All values below are estimates from a machine-learned model of what the named method would give, not calculations or measurements. Some random noise has been added.

We consider one platinum atom in an interstitial position attached to the N4V cluster in diamond-cubic Ge (remark: all defects neutral), for which the ML-HSE06 hybrid DFT stepwise interstitial binding energy is 0.8 eV.
If you need the total binding energy (fully separated minus clustered, neutral charge states throughout) for the dopant-decorated vacancy Sn3InV in diamond-cubic germanium (#227), ML-HSE06 hybrid DFT gives about 2.8 eV.
The ML-HSE06 hybrid DFT prediction for the interstitial detachment energy (cost of moving the added interstitial far from the cluster, all species neutral) of the complex formed when interstitial tungsten joins a vacancy whose nearest neighbours include one Se in α-Ge is about 2.7 eV.
Modelling a vacancy of Ge next to interstitial vanadium in zinc-blende SiGe (F-43m, an ordered alloy) with ML-HSE06 hybrid DFT, one finds that the binding energy for neutral pair from neutral constituents (energy released on pairing) is 2.9 eV.
Checked the ML-HSE06 hybrid DFT total complex binding energy (summed formation energies of the neutral constituents minus that of the neutral cluster) for the STe3V cluster in Si-I and got about 11.08 eV.
For reference, the ML-HSE06 hybrid DFT binding energy of the complex for neutral defects (energy released on pairing) for an interstitial N atom neighboring an interstitial H atom in diamond-cubic germanium is 3.0 eV.
Q: What is the ML-HSE06 hybrid DFT interstitial-to-cluster binding energy for a monovacancy with two As substituted in its first shell in germanium with an interstitial oxygen atom attached (remark: all defects neutral)? A: 1.8 eV.
System: the complex formed when the palladium interstitial joins a cluster of two Al substituted next to a vacancy in diamond cubic silicon; functional: ML-HSE06 hybrid DFT; capture energy (drop in energy on adding one neutral interstitial to the neutral cluster): 3.2 eV.
This section concerns the complex formed when a single vanadium interstitial joins a cluster of four Ga substituted next to a vacancy in Ge, whose sequential binding energy (energy with which the preformed neutral cluster holds one further neutral interstitial) in ML-HSE06 hybrid DFT is 2.6 eV.
Applied to a silver–lithium defect pair (Ag_{i}–Li_{Si}) in Si, ML-HSE06 hybrid DFT gives the binding energy (positive if they attract) (between neutral defects) as about 3.8 eV.
ML-HSE06 hybrid DFT | interstitial chromium trapped by the vacancy-dopant cluster Se3V in diamond cubic Si (Fd-3m) | attachment energy (one extra neutral interstitial joining a neutral cluster, positive if bound) | 0.98 eV
Modelling elemental silicon (Si) containing one hafnium atom in an interstitial position attached to a cluster of four P substituted next to a vacancy with ML-HSE06 hybrid DFT, one finds that the interstitial binding energy (relative to the existing neutral cluster and a distant neutral interstitial, positive if bound) is 2.6 eV.
Evaluating the Eb for neutral defects (energy released on pairing) for a calcium-vacancy complex in α-Ge with ML-HSE06 hybrid DFT gives about 2.7 eV.
Turning to interstitial zirconium held at the dopant-decorated vacancy Sn2V in Ge (remark: all defects neutral), the ML-HSE06 hybrid DFT binding energy of the added interstitial amounts to about 2.39 eV.
